# Estimates from a network trained on simulations for possibly hypothetical materials

We ran ML-r²SCAN on BaGa2(As2O7)2 (C2, no. 5) and found that its estimated electronic band gap is 3.9 eV. We ran ML-r²SCAN on La12In4Ga4FeNi3 (P-1, no. 2) and found that its estimated electronic band gap is 0.0 eV.